# Neural-network predictions for materials that may not exist (not simulated directly)

non-crystalline Al17.4Ge12.7Si6.2O63.8 by ML-r2SCAN with HSE06's shift (remark: a learned potential made the glass; this method failed a lab check) => estimated band gap energy by the Tauc method 4.8 eV
non-crystalline Si29.6B2.7Bi1.7O65.9 by ML-r2SCAN with HSE06's shift (remark: a learned potential made the glass; this method failed a lab check) => estimated band gap energy by the Tauc method 6.1 eV
non-crystalline Te22Al5.3W4.3Zn1.7O66.7 by ML-r2SCAN with HSE06's shift (remark: a learned potential made the glass; this method failed a lab check) => estimated band gap energy by the Tauc method 3.7 eV
non-crystalline Hf30.6Si6.2Al1.9O30.6N30.6 by ML-r2SCAN with HSE06's shift (remark: a learned potential made the glass; this method failed a lab check) => estimated band gap energy by the Tauc method 3.5 eV
amorphous Ti38Ge31Bi21Al10 oxide by ML-r2SCAN with HSE06's shift (remark: a learned potential made the glass; this method failed a lab check) => estimated band gap energy by the Tauc method 4.1 eV
amorphous Si35Ni25B23Al17 oxide by ML-r2SCAN with HSE06's shift (remark: a learned potential made the glass; this method failed a lab check) => estimated band gap energy by the Tauc method 5.2 eV
amorphous In23Sb7Ge70 by ML-r2SCAN with HSE06's shift (remark: a learned potential made the glass; this method failed a lab check) => estimated band gap energy by the Tauc method 0.3 eV
non-crystalline Zn19.9W14.5Mg1.1O64.5 by ML-r2SCAN with HSE06's shift (remark: a learned potential made the glass; this method failed a lab check) => estimated band gap energy by the Tauc method 4.1 eV